Estimates, from a fitted model

Columns: ML-estimated thermal conductivity [W/(m K)]; ML-estimated volume per atom [Å³]; ML-estimated melting point [K]; ML-estimated linear thermal expansion coefficient [10⁻⁶ K⁻¹]
Li₄SrSO₆: 1.80 11.0 1303 20
Sc₂EuO₄: 3.54 12.6 2256 9
Ag₃Y₄Rb₃O₉: 1.98 17.0 1582 11
V₅O₆: 7.9 9.7 2275 11
BaH₄SeO₆: 1.12 12.2 701 24
As₀.₁₁InSb₀.₈₉: 6.0 33 824 5.1
NiGaTe₂: 4.23 24 1041 14
RuClO (P4/nmm): 9.8 16.3 1006 16